Estimated by a model fitted to DFT

Q: What does ML-estimated r²SCAN give for Yᵢ migration in zinc-blende ZnSe (+3 charge state)?
A: The migration barrier is 1.36 eV.

Q: What does estimated r²SCAN give for the Fe–vacancy pair moving on the Zr sublattice in monoclinic zirconia (neutral)?
A: The migration barrier is 2.87 eV.

Task: estimate the ML-estimated r²SCAN result for Hf migration by the interstitial mechanism in GaSb [F-43m] (zinc-blende, charge +2).
Answer: migration barrier 1.41 eV

Q: What does surrogate r²SCAN give for the Cu–vacancy pair moving on the Y sublattice in bixbyite yttrium oxide (-4 charge state)?
A: The migration barrier is 2.26 eV.

Q: What does estimated HSE06 give for Hf migration by the vacancy mechanism in ZnS [F-43m] (zinc-blende, on Zn's site, paired with a vacancy of Zn, charge 0)?
A: The migration barrier is 1.65 eV.

Task: estimate the ML-r²SCAN result for Kᵢ migration in zinc-blende indium phosphide (+1 charge state).
Answer: migration barrier 1.16 eV

Q: What does ML-r²SCAN give for Niᵢ migration in zinc-blende boron arsenide (+1 charge state)?
A: The migration barrier is 1.1 eV.

Task: estimate the ML-r²SCAN result for Ni migration by the interstitial mechanism in SiGe [F-43m] (ordered zinc-blende, charge 0).
Answer: migration barrier 0.47 eV

Q: What does estimated r²SCAN give for P migration by the interstitial mechanism in ZnO [P63mc] (wurtzite, charge +1)?
A: The migration barrier is 1.21 eV.

Q: What does ML-predicted r²SCAN give for the Hf–vacancy pair moving on the Au sublattice in fcc gold?
A: The migration barrier is 1.19 eV.

Task: estimate the ML-r²SCAN result for interstitial vanadium diffusion in rhombohedral lanthanum aluminate (+1 charge state).
Answer: migration barrier 1.48 eV

Q: What does ML-predicted r²SCAN give for Mo migration by the vacancy mechanism in SiC [P63mc] (4H, on C's site, paired with a vacancy of C, charge -2)?
A: The migration barrier is 4.13 eV.

Task: estimate the ML-estimated r²SCAN result for I migration by the interstitial mechanism in TiO2 [P42/mnm] (rutile, charge -1).
Answer: migration barrier 1.39 eV

Task: estimate the ML-r²SCAN result for the Pd–vacancy pair moving on the Si sublattice in diamond-cubic silicon (+1 charge state).
Answer: migration barrier 1.18 eV

Q: What does ML-predicted r²SCAN give for Coᵢ migration in wurtzite aluminum nitride (+3 charge state)?
A: The migration barrier is 2.83 eV.

Q: What does surrogate r²SCAN give for Re migration by the vacancy mechanism in Sc2O3 [Ia-3] (bixbyite, on Sc's site, paired with a vacancy of Sc, charge -1)?
A: The migration barrier is 3.36 eV.

Task: estimate the ML-r²SCAN result for the I–vacancy pair moving on the O sublattice in θ-alumina (+3 charge state).
Answer: migration barrier 2.74 eV

Task: estimate the ML-r²SCAN result for the P–vacancy pair moving on the O sublattice in polar orthorhombic hafnium oxide (-1 charge state).
Answer: migration barrier 2.84 eV

Q: What does ML-r²SCAN give for the Al–vacancy pair moving on the Si sublattice in C54 titanium disilicide?
A: The migration barrier is 1.09 eV.

Task: estimate the estimated HSE06 result for the Be–vacancy pair moving on the Sn sublattice in rutile tin dioxide (-6 charge state).
Answer: migration barrier 1.88 eV

Q: What does ML-estimated r²SCAN give for the C–vacancy pair moving on the O sublattice in α-quartz germanium dioxide (-2 charge state)?
A: The migration barrier is 3.47 eV.

Task: estimate the estimated HSE06 result for S migration by the vacancy mechanism in Si2N2O [Cmc21] (orthorhombic, on N's site, paired with a vacancy of N, charge -2).
Answer: migration barrier 4.99 eV

Task: estimate the surrogate HSE06 result for Wᵢ migration in zinc-blende ZnTe (+1 charge state).
Answer: migration barrier 1.2 eV

Q: What does surrogate r²SCAN give for Mnᵢ migration in β-gallium oxide (+4 charge state)?
A: The migration barrier is 1.42 eV.

Q: What does estimated r²SCAN give for Cᵢ migration in α-quartz silica (+4 charge state)?
A: The migration barrier is 1.47 eV.

Q: What does ML-predicted r²SCAN give for B migration by the vacancy mechanism in YOF [R-3m] (rhombohedral, on Y's site, paired with a vacancy of Y, charge -3)?
A: The migration barrier is 2.42 eV.

Task: estimate the ML-r²SCAN result for the N–vacancy pair moving on the As sublattice in zinc-blende aluminum arsenide (-2 charge state).
Answer: migration barrier 2.78 eV

Task: estimate the ML-predicted HSE06 result for Seᵢ migration in zircon-type ZrSiO₄ (+1 charge state).
Answer: migration barrier 0.59 eV

Task: estimate the ML-r²SCAN result for As migration by the interstitial mechanism in WSe2 [P63/mmc] (bulk 2H, charge +3).
Answer: migration barrier 1.52 eV

Task: estimate the ML-estimated HSE06 result for the F–vacancy pair moving on the O sublattice in wurtzite beryllium oxide (+3 charge state).
Answer: migration barrier 1.84 eV

Q: What does surrogate r²SCAN give for Gaᵢ migration in orthorhombic yttrium fluoride (+1 charge state)?
A: The migration barrier is 0.93 eV.

Q: What does estimated r²SCAN give for S migration by the interstitial mechanism in GaP [F-43m] (zinc-blende, charge 0)?
A: The migration barrier is 0.86 eV.